## largely disordered PbW on amorphous SiO2
ML-DFT (r2SCAN) results
remark: a learned potential made the glass; this method failed a lab check
effective work function: 3.92 eV

## HfO$_{2}$ with a crystalline Cd overlayer
ML-DFT (r2SCAN) results
remark: a learned potential made the glass
unrelaxed work of separation: 0.39 J/m²

## SrWO$_{4}$ (001)/ZnGa$_{2}$O$_{4}$ (110) heterointerface, coincidence cell 2
ML-r²SCAN+rVV10 with HSE06 band edges results
valence offset (film less substrate): -0.62 eV

## LaAgW$_{2}$O$_{8}$ (silver lanthanum tungstate) in C2/m, (10$\bar{1}$) facet, from the bulk band edges
ML-hybrid DFT (HSE06) results
ionization potential: 7.54 eV

## Sc2HfAu9 in P4/mmm
ML-DFT (r2SCAN) results
formation energy: -0.57 eV per atom

## amorphous As44Ga6Se50
an ML model of a learned potential results
density: 4.38 g/cm³

## RbAgGa$_{2}$Cl$_{8}$ in R$\bar{3}$
ML-hybrid DFT (HSE06) results
predicted band gap: 4.76 eV

## La2CdMgIr2O9 in P21/c
ML-hybrid DFT (HSE06) results
static dielectric constant: 20.1

## TeO$_{3}$ (01$\bar{1}$2) covered by MgO$_{2}$H$_{2}$ (0001)
ML-r²SCAN+rVV10 results
remark: this method failed a lab check
work of separation: 0.49 J/m²

## Y$_{5}$Ge$_{3}$ in P6$_{3}$/mcm
ML-DFT (r2SCAN) results
resistivity at 300 K: 118 μΩ cm

## CaTi$_{2}$SnO$_{6}$ in Cmc2$_{1}$
ML-DFT (r2SCAN) results
mean electron effective mass: 2.14 electron masses

## amorphous FeMgSiB (atomic ratio Fe:Mg:Si:B = 50:25:8:17)
ML-DFT (r2SCAN) results
remark: a learned potential made the glass
formation energy: 0.03 eV/atom

## amorphous Ti51Al26Ga14Hf9 oxide
ML-r²SCAN+rVV10 results
remark: a learned potential made the glass
Young's modulus: 134 GPa

## KTbTe$_{2}$ in R$\bar{3}$m
ML-r²SCAN+rVV10, without spin-orbit coupling, averaged at 300 K, over all directions results
mean hole mass: 0.50 mₑ

## Y$_{8}$C$_{8}$ClO$_{24}$F$_{7}$ in C2/c
ML-DFT (r2SCAN) results
electronic permittivity: 2.97

## Al (001)/WO$_{3}$ ($\bar{1}$01) (monoclinic tungsten trioxide type)
ML-r²SCAN+rVV10 with HSE06 band edges results
electron barrier: -0.12 eV